compound	space group	functional	predicted bandgap [eV]
BaPbS2	Pm, No. 6	ML-HSE	2.0
CuAgSnSb3Se8	Pmma, No. 51	ML-HSE	0.0
LiCu2PS4	I-4	ML-HSEsol	2.7
Ba3CaSe4	P4/mmm, No. 123	ML-HSE	2.7
Ca2Y3Ga3F22	P21/m	ML-HSE	8.7
As10Te3	R-3m, No. 166	ML-HSE	0.0
Ag2CuVO4	P1	ML-HSE	2.0
BaH2P2O6·2H2O	C2221, No. 20	ML-HSE	7.5
Ba2VGeC	P4/mmm, No. 123	ML-HSE	0.0
K3VO4 (potassium orthovanadate)	I-42m, No. 121	ML-HSE	5.4
K4Mg5Al2SiSb8	P1	ML-HSEsol	1.2
IrGaSc2	Pna21	ML-HSE	0.0
K3Ge3Cl2	Cmcm	ML-HSE	0.0
K4TaCdFeBi3	Cc	ML-G0W0 with spin-orbit coupling	1.0
Ba4SrHf5O15	R-3m	ML-HSE	5.3
Al2Ga2GeSbAuSe6	P-1, No. 2	ML-HSE	1.4